Estimates from a network trained on simulations for known or invented materials (not simulated directly).

Task: estimate the ML-HSE06 + spin-orbit coupling result for Al0.6875Ga0.3125As/GaAs on In0.25Ga0.75As(001) (remark: this method failed a lab check).
Answer: CBM of GaAs relative to Al$_{0.6875}$Ga$_{0.3125}$As -0.38 eV

Q: What does ML-HSE06 + spin-orbit coupling give for the interface of Ge$_{0.53125}$Si$_{0.46875}$ with Ge on a (110) Si substrate (remark: this method failed a lab check)?
A: The CBM of Ge relative to Si$_{0.46875}$Ge$_{0.53125}$ is 0.02 eV.

Task: estimate the ML-HSE06 + spin-orbit coupling result for the interface of Si$_{0.71875}$Ge$_{0.25}$Sn$_{0.03125}$ with Mg$_{0.1875}$Zn$_{0.8125}$Se on a (001) GaAs substrate (remark: this method failed a lab check).
Answer: CBM of Zn$_{0.8125}$Mg$_{0.1875}$Se relative to Si$_{0.71875}$Ge$_{0.25}$Sn$_{0.03125}$ 0.35 eV

Q: What does ML-HSE06 + spin-orbit coupling give for the interface of GaAs with Al$_{0.25}$Ga$_{0.75}$As$_{0.1875}$P$_{0.5625}$Sb$_{0.25}$ on a (001) InP substrate (remark: this method failed a lab check)?
A: The CBM of Al$_{0.25}$Ga$_{0.75}$As$_{0.1875}$P$_{0.5625}$Sb$_{0.25}$ relative to GaAs is 0.39 eV.

Q: What does ML-HSE06 + spin-orbit coupling give for Al0.4375Ga0.5625As/In0.3125Al0.3125Ga0.375As on AlSb(001) (remark: this method failed a lab check)?
A: The CBM of In$_{0.3125}$Al$_{0.3125}$Ga$_{0.375}$As relative to Al$_{0.4375}$Ga$_{0.5625}$As is -0.14 eV.

Task: estimate the ML-HSE06 + spin-orbit coupling result for the interface of Ga$_{0.5}$In$_{0.5}$As with In$_{0.75}$Al$_{0.25}$As$_{0.4375}$P$_{0.5625}$ on a (001) AlAs$_{0.9375}$P$_{0.0625}$ substrate (remark: this method failed a lab check).
Answer: CBM of In$_{0.75}$Al$_{0.25}$As$_{0.4375}$P$_{0.5625}$ relative to In$_{0.5}$Ga$_{0.5}$As 0.36 eV

Q: What does ML-HSE06 + spin-orbit coupling give for the interface of Ga$_{0.6875}$In$_{0.3125}$As with AlP$_{0.0625}$As$_{0.9375}$ on a (001) AlAs$_{0.4375}$Sb$_{0.5625}$ substrate (remark: this method failed a lab check)?
A: The CBM of AlAs$_{0.9375}$P$_{0.0625}$ relative to In$_{0.3125}$Ga$_{0.6875}$As is 0.59 eV.

Task: estimate the ML-HSE06 + spin-orbit coupling result for the interface of Ga$_{0.625}$In$_{0.375}$As with In$_{0.1875}$Al$_{0.625}$Ga$_{0.1875}$As$_{0.6875}$Sb$_{0.3125}$ on a (001) In$_{0.4375}$Ga$_{0.5625}$P substrate (remark: this method failed a lab check).
Answer: CBM of In$_{0.1875}$Al$_{0.625}$Ga$_{0.1875}$As$_{0.6875}$Sb$_{0.3125}$ relative to In$_{0.375}$Ga$_{0.625}$As 0.53 eV

Q: What does ML-HSE06 + spin-orbit coupling give for the interface of Ge$_{0.28125}$Si$_{0.71875}$ with Se$_{0.125}$Ge$_{0.875}$ on a (001) InP substrate (remark: this method failed a lab check)?
A: The CBM of Ge$_{0.875}$Se$_{0.125}$ relative to Si$_{0.71875}$Ge$_{0.28125}$ is 0.26 eV.

Q: What does ML-HSE06 + spin-orbit coupling give for In0.25Ga0.75As/In0.125Al0.875As on Al0.1875Ga0.8125Sb(001) (remark: this method failed a lab check)?
A: The CBM of In$_{0.125}$Al$_{0.875}$As relative to In$_{0.25}$Ga$_{0.75}$As is 0.75 eV.

Q: What does ML-HSE06 + spin-orbit coupling give for the interface of Ge with Ge$_{0.53125}$Si$_{0.46875}$ on a (001) GaAs$_{0.375}$P$_{0.625}$ substrate (remark: this method failed a lab check)?
A: The CBM of Si$_{0.46875}$Ge$_{0.53125}$ relative to Ge is -0.18 eV.

Q: What does ML-HSE06 + spin-orbit coupling give for the interface of InP$_{0.4375}$As$_{0.5625}$ with GaSb$_{0.4375}$As$_{0.5625}$ on a (001) AlAs$_{0.6875}$P$_{0.3125}$ substrate (remark: this method failed a lab check)?
A: The CBM of GaAs$_{0.5625}$Sb$_{0.4375}$ relative to InAs$_{0.5625}$P$_{0.4375}$ is 0.54 eV.